Estimated by a model fitted to DFT

ML-estimated HSE06 gives C on the Si site paired with an extra, interstitial Cu atom in 4H-SiC (space group P63mc) (remark: shallow levels aren't counted) a +1/0 level relative to the VBM of 1.96 eV.

ML-HSE06 gives a nearest-neighbor pair of Zr replacing an Al atom and substitutional Ba on the Al sublattice in wurtzite AlN (remark: shallow levels aren't counted) a -1/-2 level relative to the VBM of 5.55 eV.

ML-HSE06 gives F on O's site next to interstitial Fe in hexagonal La2O3 (space group P-3m1) (remark: shallow levels aren't counted) a +3/+2 charge-state transition energy above the VBM of 2.31 eV.

estimated HSE06 predicts that a complex of the H interstitial and substitutional Sc on the Ca site at nearest-neighbour separation in fluorite CaF2 (remark: shallow levels aren't counted) has a transition level for 0/-1 relative to the VBM of 9.17 eV.

ML-estimated HSE06 predicts that the O_Si-K_i pair in alpha-quartz SiO2 (space group P3221) (remark: shallow levels aren't counted) has a +1/0 level relative to the VBM of 3.35 eV.

surrogate HSE06 gives calcium replacing an indium atom paired with substitutional zinc on the indium sublattice in zinc-blende InP (remark: shallow levels aren't counted) an energy of the -1/-2 transition above the valence band top of 0.31 eV.

ML-estimated HSE06 predicts that interstitial Ga beside a Se_N substitution in wurtzite GaN (remark: shallow levels aren't counted) has a position of the +4/+2 level above the VBM of 1.5 eV.

estimated HSE06 predicts that the Ge-on-Al substitution as a nearest neighbour of an extra Mn atom between lattice sites in θ-Al2O3 (remark: shallow levels aren't counted) has a transition level above valence band (+2/+1) of 3.57 eV.

ML-predicted HSE06 predicts that Ge occupying one Ga site in the first coordination shell of one Zn atom in place of a host Ga atom in beta-Ga2O3 (space group C2/m) (remark: shallow levels aren't counted) has a thermodynamic charge transition level (+2/+1) from the valence band of 0.33 eV.

ML-predicted HSE06 predicts that Ti at a Sn site beside Fe substituting for Sn in litharge-type SnO (remark: shallow levels aren't counted) has a +1/0 level relative to the VBM of 0.37 eV.

surrogate HSE06 predicts that a complex of substitutional C on the N sublattice and a Fe_B substitution in h-BN (space group P63/mmc) (remark: shallow levels aren't counted) has a +1/0 level relative to the VBM of 0.48 eV.

estimated HSE06 predicts that Sb on the Hf site paired with Zr in place of one Hf atom in HfZrO4 (space group Pc) (an ordered alloy) (remark: shallow levels aren't counted) has a transition level above valence band (-2/-3) of 5.5 eV.